Approximate values from a learned model for real and hypothetical materials (not first-principles results).

RbH2PO4·H2O (space group P21/c)
functional: ML-r²SCAN
effective mass of a hole (m*h): 24 m_e

BeSc2Se4 (space group Pnma), (001) surface, from the bulk band edges
functional: ML-HSE
ionisation energy: 6.2 eV

Ir4Hf3Fe (space group I4/mmm), (116) surface
functional: ML-r²SCAN
work function: 4.2 eV

amorphous Sb81Sr19 oxide
functional: ML-HSE
remark: a learned potential made the glass
estimated bandgap with tail states: 3.6 eV

CoSr2N2 (space group P-1)
functional: ML-HSE
ε∞: 6.1

CeMgSi2Te6 (space group R3), (0001) surface
functional: ML-r2SCAN+rVV10
surface energy per unit area: 0.1 J m⁻²

In2Mg5Si2 (space group Cmce), neutral magnesium vacancy (VMg), Mg-rich
functional: ML-r²SCAN
energy of formation: 0.9 eV

In3C (space group P-4m2)
functional: ML-r²SCAN
average linear thermal expansion coefficient at room temperature: 14 10⁻⁶/K

a-Si28.1B7O61N3.9
functional: ML-r2SCAN with HSE06's shift
remark: a learned potential made the glass; this method failed a lab check
estimated Tauc gap energy ET: 7.0 eV

HgCdS2 (space group P21/m)
functional: ML-r2SCAN+rVV10
bulk modulus K: 48 GPa

TiAl(101) on MgF2(110) (rutile structure)
functional: ML-r2SCAN+rVV10
remark: this method failed a lab check
interfacial work of separation: 0.7 J m⁻²

TiZn3 on ZnTe(001)
functional: ML-r2SCAN with HSE06 band edges
remark: this method failed a lab check
Schottky barrier Φn: 1.2 eV

ZrO2 with a V3Ni metal gate
functional: ML-r²SCAN
remark: a learned potential made the glass; this method failed a lab check
effective metal work function: 4.0 eV

BaAgTeF (space group Cmme), F on Te's site, in the growth that favours it most
functional: ML-r2SCAN with HSE06 band edges
remark: further charges may be stable
formation energy for EF in the middle of the band gap: 1.9 eV

Rb2SrO2 (space group P-1)
functional: ML-G0W0 with spin-orbit coupling
estimated VBM–CBM gap: 3.6 eV

UNa9B3O12 (space group Pnma)
functional: ML-r²SCAN
bulk modulus K: 57 GPa

Hf (hafnium metal) (space group P6_3/mmc), dilute Au impurity
functional: ML-r²SCAN
heat of solution ΔH_sol from the pure element: -0.5 eV

Ba3In2O6 (001) [I4/mmm]/NiAl (110) [Pm-3m]
functional: ML-r2SCAN+rVV10
remark: this method failed a lab check
interfacial work of separation: 1.3 J m⁻²

film of LaSi on AlP (110)
functional: ML-r²SCAN
interfacial energy σ: -0.1 J m⁻²

Ga3CuNd3 (space group C2/m)
functional: ML-r²SCAN
electrical resistivity at 300 K: 136 μΩ·cm

film of TaIr3 on AlGaN2 (0001)
functional: ML-r²SCAN
interfacial energy σ: 2.1 J m⁻²

BiScO3/LaAl0.5Sc0.5O3 heterostructure, coherently strained to (001)-oriented SrHf0.5Sn0.5O3
functional: an ML model of a dielectric-dependent hybrid + SOC
remark: this method failed a lab check
conduction-band offset (LaAl0.5Sc0.5O3 minus BiScO3): 1.9 eV

β-Al1.25Ga0.75O3/β-Ga2O3 heterostructure, coherently strained to (−201)-oriented β-In0.5Ga1.5O3
functional: an ML model of a dielectric-dependent hybrid + SOC
remark: this method failed a lab check
conduction-band offset (β-Ga2O3 minus β-Al1.25Ga0.75O3): -1.0 eV

LiGeSiN3 (space group Cm)
functional: ML-HSE06+D3
estimated VBM–CBM gap: 4.9 eV